| Formula | Space group | Case | Method | Remark | Result |
|---|---|---|---|---|---|
| B₂Mg₅O₁₀Pd | Pmc2₁, orthorhombic | - | ML-r2SCAN+U | - | bulk modulus B_0 152 GPa |
| orthorhombic AGSe | - | - | ML-r²SCAN | - | direction-averaged phonon thermal conductivity of the isotopically pure crystal at 300 K from the Boltzmann transport equation with r2SCAN 0.77 W/(m·K) |
| BiFeO3 | R3m | (11-20) surface | an ML model of the study of adsorption in HSE06+D4 (starting from r2SCAN's structures) | - | HSE06-D4 adsorption energy of NH₃ -1.27 eV |
| 2L-BiCu₂Te₄ | - | - | ML-r2SCAN+rVV10 | this method failed a lab check | work of separation W_sep 0.445 J/m2 |
| Mo₃Mg deposited on a-HfSiO₄, interfacial oxygen 4.5 nm⁻² | - | - | ML-r²SCAN | a learned potential made the glass; this method failed a lab check | gate electrode EWF 4.01 eV |
| RuP₂(101)/PtGe(101) interface | - | - | ML-r2SCAN+rVV10 | this method failed a lab check | W_sep 2.71 J/m2 |
| W₃Y | Pm3̄m, cubic | neutral vacancy on the tungsten sublattice, W-rich | ML-r²SCAN | - | formation energy 1.38 eV |
| CsNa2AsO4 | Pc | - | ML-HSE | - | ε_∞ 2.46 |